TlEuMo2O8 (Pbcn), (021) slab, from the bulk band edges | ML-HSE06 | E_vac − E_VBM: 8.10 eV
DyInGa2As4 (P-1) | ML-r2SCAN+rVV10 (remark: without LO-TO splitting) | highest optical phonon frequency at Γ: 259 cm⁻¹
In0.25Al0.4375Ga0.3125N/InAlN (18.75% In) heterojunction, strained to Al0.1875Ga0.8125N (0001) | ML-HSE06 + spin-orbit coupling (remark: this method failed a lab check) | band offset VBM(first layer) − VBM(second layer): 0.30 eV
Ba4Sr4Ag2PdAu2 (R-3m) | ML-r2SCAN | plasma frequency ωp: 2.47 eV